A fitted model's guesses for materials that may not exist (not simulated directly).

| compound | symmetry | system | theory | remark | result |
|---|---|---|---|---|---|
| rhombohedral CrGaCa2O5 | R3m | - | ML-r2SCAN+U and HSE06 | - | electronic permittivity 3.7 |
| P-4m2 Si3Ge(210) [diamond structure (310)] on R-3m RbTbSe2(10-14), fit 2 | - | - | ML-r2SCAN+rVV10 | this method failed a lab check | work of separation 0.7 J/m² |
| Ru5Rh7 | R-3m | (10-14) surface | ML-RPBE | - | adsorption energy of CH3 by RPBE 0.6 eV |
| bcc W(111) contact on rock-salt MgO(100) | - | - | ML-r2SCAN+rVV10 with HSE06 band edges | this method failed a lab check | electron barrier 2.5 eV |
| monoclinic NaAlAsO4F | C2/c | - | ML-r²SCAN | - | static dielectric constant 8 |
| (010)-oriented orthorhombic P12O25 surface | Pmn21 | - | ML-r2SCAN+rVV10 | - | ionization energy 7.9 eV |
| (10-14)-oriented rhombohedral Ga3SiAs3C surface | R3c | from the bulk band edges | ML-HSE | - | ionization energy 5.2 eV |
| (001)-oriented tetragonal WNb4C5 surface | I4/m | - | ML-r²SCAN | - | surface energy 1.5 J/m² |
| amorphous Hf77Si17Fe6 oxide | - | - | ML-r2SCAN+rVV10 | a learned potential made the glass | Young's modulus 129 GPa |
| trigonal Ga2BeSiTe2As2 | P3m1 | Mn at the Ga position (MnGa), in the growth environment that most promotes this defect | ML-r2SCAN+rVV10 with HSE06 band edges | further charges may be stable | formation energy with Fermi level in mid gap 0.3 eV |
| Ge/GaSb on In0.25Ga0.75As(110) | - | - | ML-HSE06 + SOC | this method failed a lab check | hole barrier from the first layer into the second -0.4 eV |
| cubic YLa3O6 | Ia-3 | - | ML-HSE | - | electronic permittivity 3.7 |
| amorphous Sr51La42B7 oxynitride with 14% N | - | - | ML-r2SCAN+rVV10 | a learned potential made the glass | formation energy -2.9 eV/atom |
| Ta5Nb2 | P6/mmm | (20-21) surface | ML-r²SCAN | - | work function 3.9 eV |
| Os(0001) on an Al-terminated V2AlC(0001) substrate | - | - | ML-r2SCAN+rVV10 | this method failed a lab check | work of separation 4.9 J/m² |
| monoclinic Pt6Cu2Ir | C2/m | - | ML-r²SCAN | - | predicted band gap 0.0 eV |
| tetragonal SnO2(101) on a hexagonal WC(10-10) substrate | - | - | ML-r2SCAN+rVV10 | this method failed a lab check | work of separation 2.5 J/m² |
| orthorhombic Bi2Al4Ba9Te12 | Fddd | - | ML-r2SCAN+rVV10 | - | hole mass 1.1 m_e |
| tetragonal AgPdYLa | P4/mmm | - | ML-revTPSS | - | formation energy -0.5 eV per atom |
| HfU5 | P-3m1 | (10-13) surface | ML-r2SCAN+rVV10 | - | work function 3.8 eV |
| orthorhombic PtPd5Sc2 | Pbam | - | ML-r²SCAN | - | predicted band gap 0.0 eV |
| C49 ZrSi2(010) on an orthorhombic LaScO3(111) substrate | - | - | ML-r2SCAN+rVV10 | this method failed a lab check | work of separation 1.9 J/m² |
| hexagonal Ca4OCl6 | P63mc | - | ML-r2SCAN+rVV10 | - | bulk modulus 47 GPa |
| HgMn3Te4 | I-42m | temperature: 300 | ML-r2SCAN+rVV10 | - | mean lattice thermal conductivity with one isotope of each element at 300 K by the Boltzmann equation in r2SCAN 1.6 W/(m K) |
| tetragonal Cu3OsLa | I4mm | - | ML-r²SCAN | - | bulk modulus 117 GPa |
| amorphous Ge0.15Sb0.15Se0.7 | - | - | ML-r2SCAN+D3 | a learned potential made the glass | formation energy -0.1 eV/atom |
| (30-31)-oriented hexagonal Ga3IrNi2Hf3 surface | P-62m | - | ML-RPBE | - | adsorption energy of O by RPBE -2.0 eV |
| orthorhombic Rh5VZr2 | Pbam | - | ML-r²SCAN | - | shear modulus 80 GPa |
| rhombohedral RuMgBa3O6 | R-3c | - | ML-r²SCAN | - | hole mass 5 m_e |
| MgCoRhS4 | Imma | Sb on Rh's site, in the growth that favours it most | ML-r2SCAN+rVV10 with HSE06 band edges | further charges may be stable | formation energy with Fermi level in mid gap 0.8 eV |
| cubic RbCl(110) on a 6H SiC(0001)B substrate | - | - | ML-r2SCAN+rVV10 | this method failed a lab check | work of separation 0.7 J/m² |
| orthorhombic ordered Mg0.5Hg0.5S | Pmn21 | - | ML-r²SCAN | - | electronic permittivity by r2SCAN 5.7 |